ML estimates for real and hypothetical materials (not simulated directly)

We ran ML-r2SCAN on Cs3P6N11 (space group P4_132) (remark: without LO-TO splitting) and found that its highest phonon wavenumber at q = 0 (without LO–TO splitting) is 1283 cm^-1. When Co(NO3)2·2H2O (space group P21/c) is calculated with ML-r²SCAN+U (remark: without LO-TO splitting), the highest phonon wavenumber at q = 0 (without LO–TO splitting) is 3670 cm^-1. We ran ML-r2SCAN on RaSr3U4O16 (space group Cmm2) (remark: without LO-TO splitting) and found that its highest phonon wavenumber at q = 0 (without LO–TO splitting) is 791 cm^-1. We ran ML-r²SCAN+rVV10 on Bi2Ge2S5 (space group R3m) (remark: without LO-TO splitting) and found that its highest phonon wavenumber at q = 0 (without LO–TO splitting) is 297 cm^-1. When AlHfF7 (space group P2/m) is calculated with ML-r2SCAN (remark: without LO-TO splitting), the highest phonon wavenumber at q = 0 (without LO–TO splitting) is 741 cm^-1. When Sr3Ge2Sb4 (space group Pc) is calculated with ML-r²SCAN+rVV10 (remark: without LO-TO splitting), the highest phonon wavenumber at q = 0 (without LO–TO splitting) is 237 cm^-1. When Tl2Np2O7 (space group C2/m) is calculated with ML-r²SCAN+rVV10 (remark: without LO-TO splitting), the highest phonon wavenumber at q = 0 (without LO–TO splitting) is 766 cm^-1. When ReTeSe (space group F-43m) is calculated with ML-r2SCAN (remark: without LO-TO splitting), the highest phonon wavenumber at q = 0 (without LO–TO splitting) is 277 cm^-1. We ran ML-r2SCAN on CsSr3As2H (space group Pnma) (remark: without LO-TO splitting) and found that its highest phonon wavenumber at q = 0 (without LO–TO splitting) is 844 cm^-1. We ran ML-r2SCAN on CaPdWO6 (space group P312) (remark: without LO-TO splitting) and found that its highest phonon wavenumber at q = 0 (without LO–TO splitting) is 763 cm^-1. When Na6SeSiO8 (space group I4_1/amd) is calculated with ML-r2SCAN (remark: without LO-TO splitting), the highest phonon wavenumber at q = 0 (without LO–TO splitting) is 920 cm^-1. When Li2SiAsIrS4 (space group C2) is calculated with ML-r2SCAN (remark: without LO-TO splitting), the highest phonon wavenumber at q = 0 (without LO–TO splitting) is 545 cm^-1.